ML estimates for real and hypothetical materials (not first-principles results).

CsPdInO4 (Imma); ML-r2SCAN; C12: 52 GPa
amorphous Si0.65Sc0.35Ox; ML-r2SCAN with HSE06's shift (remark: a learned potential made the glass; this method failed a lab check); n(633 nm): 1.663
intermetallic VRu4Rh (F-43m); ML-r2SCAN; absorptive part of the interband relative permittivity at 1 eV: 91
Er3Cr2SiB4 (Amm2); ML-r2SCAN; C13: 64 GPa
La3YSb4 (lanthanum yttrium antimonide) (Pm-3m); ML-r2SCAN+rVV10; Debye temperature from the mean phonon frequency: 205 K
YRu4Sb12 (yttrium ruthenium antimonide) (Im-3); ML-r2SCAN; B/G ratio: 1.98
Ti3CrO (titanium chromium oxide) (C2/m); ML-r2SCAN; largest gap in the phonon spectrum: 60 cm-1
intermetallic SrRhPdAl5 (Imm2); ML-r2SCAN; cohesive energy (E_coh): 4.35 eV per atom
Mg16Zn3CuPd12 (Im-3m); ML-r2SCAN; DOS(EF): 0.326 per eV per atom
C6H12AlN8O8 (P-1); ML-r2SCAN+rVV10; C13: 19 GPa
Ag7S (silver sulfide) (Fm-3m); ML-r2SCAN; absorptive part of the interband relative permittivity at 1.5 eV: 22.5
intermetallic LaCo2Ir (Pmma); ML-r2SCAN; product of resistivity and mean free path: 21.1 ×10⁻¹⁶ Ω m²
CaYMo2O6 (Pm), at 300 K; ML-r2SCAN+U; heat-capacity-weighted anharmonic phonon linewidth as a percentage of frequency: 2.23
intermetallic CaAu10Sn (Cmcm); ML-r2SCAN; cohesive energy (E_coh): 3.51 eV per atom
intermetallic Mn2RhPd (F-43m); ML-r2SCAN; maximum sphere-projected spin moment: 4.04 Bohr magnetons
Cs2GeSe3 (C2/m), at 300 K; ML-r2SCAN+rVV10; heat-capacity-weighted anharmonic phonon linewidth as a percentage of frequency: 6.53
Sr3MgPdO6 (strontium magnesium palladium oxide) (R-3c); ML-r2SCAN; optical index n: 2.09
natisite-type Li2TiSiO5; ML-r2SCAN shifted to the HSE06 gap; Abbe's number: 39.8
YScAgAu (P4mm); ML-r2SCAN; ΘD: 239 K
V3Sb(100)/SrMnO3(100); ML-r2SCAN+rVV10 with HSE06 band edges (remark: this method failed a lab check); barrier height ΦBp: 1.86 eV
MgMoN2 (P63/mmc); ML-r2SCAN; estimated Eg^dir (with SOC): 1.74 eV
SnP2Se6 (C2); ML-r2SCAN+rVV10 and r2SCAN; maximum polar LO phonon wavenumber: 490 cm-1
NaLiZnF4 (P-3); ML-r2SCAN; C13: 38 GPa
intermetallic Sr2NiPt3Ga4 (P-4m2); ML-r2SCAN; ΘD: 181 K